Within ML-r²SCAN, from the Fermi surface, Ni$_2$Si$_3$ (P6$_3$/mmc, #194) is found to have an average plasma frequency of 6.43 eV.
CoSc2O3 (Cmmm) was studied in ML-r²SCAN, where its unscreened plasma frequency ω$_p$ from the r²SCAN functional equals 2.63 eV.
Sc6IrSb2 (P-62m) was studied in an ML model of the bands' velocities (r²SCAN, with PBEsol's spin-orbit correction), where its unscreened plasma frequency ω$_p$ from the r²SCAN functional equals 1.90 eV.
Ni5Ir4Ga4 (I4/m) was studied in ML-r²SCAN, where its unscreened plasma frequency equals 3.07 eV.
Within ML-r²SCAN, LaTiAs (P4/nmm, #129) is found to have an unscreened plasma frequency of 2.63 eV.
MgIn$_5$S$_8$ (R$\bar{3}$m, #166) was studied in ML-r²SCAN, where its unscreened plasma frequency equals 2.94 eV.
Ca$_3$Ir$_7$B$_2$ (R$\bar{3}$m, #166) was studied in ML-r²SCAN, where its unscreened plasma frequency equals 2.68 eV.
Within ML-r²SCAN, CuAlCo$_2$ (P4/mmm, #123) is found to have an unscreened plasma frequency of 4.87 eV.
TaV$_2$Te$_4$ (C2/m, #12) was studied in ML-r²SCAN, where its unscreened plasma frequency equals 1.18 eV.
Cu$_5$SiNi$_2$Au$_2$ (P1, #1) was studied in ML-r²SCAN, where its unscreened plasma frequency equals 4.80 eV.
Within ML-r²SCAN, Ru$_5$Au$_{12}$Sn$_2$ (Immm, #71) is found to have an unscreened plasma frequency of 3.55 eV.
Within ML-r²SCAN, DyNiPdAl$_2$ (I4mm, #107) is found to have an unscreened plasma frequency ω$_p$ from the r²SCAN functional of 5.44 eV.